Output of a DFT surrogate for possibly hypothetical materials (not calculations)

sodium in gold at 600 K | ML-DFT (r2SCAN) | free energy of segregation to grain boundaries -0.24 eV
AuGaSn (P1̄), (110)-oriented surface | ML-DFT (PBEsol) | surface energy 0.61 J/m2
CaNbN₂ (R3̄m) | ML-r2SCAN, quasi-harmonic to first order | mean linear thermal expansion at 300 K by r2SCAN 10.3 10⁻⁶/K
DyClF₂ (Cmcm) | ML-DFT (r2SCAN) | hole mass 1.61 m_e